Machine-learning estimates for possibly hypothetical materials.

We ran ML-r2SCAN+rVV10 on Na4BeSi2SeS6 (space group #146) and found that its predicted energy gap is 3.6 eV.
When Sc6AuCr3 (space group P21/m) is calculated with ML-DFT (r2SCAN), the predicted energy gap is 0.0 eV.